ML-DFT (r2SCAN) gives the neutral point defect V_O in Sc7Ga(SbO4)8 (P-4m2) (O-rich regime) a formation energy of 3.22 eV.